1. amorphous ZrSrLaBaON (32.5 at.% Zr, 1.9 at.% Sr, 1.9 at.% La, 1.1 at.% Ba, 46.4 at.% O and 16.3 at.% N): ML-r²SCAN with HSE06's shift (remark: a learned potential made the glass; this method failed a lab check) refractive index at 633 nm 2.355
2. amorphous titanium scandium tungsten oxide (Ti0.62Sc0.24W0.14O2.02): ML-r²SCAN with HSE06's shift (remark: a learned potential made the glass; this method failed a lab check) refractive index at 633 nm 2.278
3. amorphous HfSiON (34.4 at.% Hf, 3.8 at.% Si, 32.1 at.% O and 29.6 at.% N): ML-r²SCAN with HSE06's shift (remark: a learned potential made the glass; this method failed a lab check) refractive index at 633 nm 2.407
4. amorphous Al-Hf-O (cation ratio Al:Hf = 96:4): ML-r²SCAN with HSE06's shift (remark: a learned potential made the glass; this method failed a lab check) refractive index at 633 nm 1.697
5. amorphous zinc gallium aluminum oxide (Zn0.58Ga0.3Al0.12O1.21): ML-r²SCAN with HSE06's shift (remark: a learned potential made the glass; this method failed a lab check) refractive index at 633 nm 1.914
6. amorphous Nb47Si36K17 oxynitride with 24% N: ML-r²SCAN with HSE06's shift (remark: a learned potential made the glass; this method failed a lab check) refractive index at 633 nm 1.991
7. amorphous silicon lithium aluminum boron oxide (Si0.59Li0.25Al0.09B0.07O1.545): ML-r²SCAN with HSE06's shift (remark: a learned potential made the glass; this method failed a lab check) refractive index at 633 nm 1.508
8. amorphous Hf82Ta14Ti4 oxide: ML-r²SCAN with HSE06's shift (remark: a learned potential made the glass; this method failed a lab check) refractive index at 633 nm 2.114